Compound, Symmetry, Theory, ε_2 at 1.25 eV excluding the intraband (Drude) term
Y₂VPt₉, "P4/mmm, No. 123", ML-DFT-r2SCAN, 31.3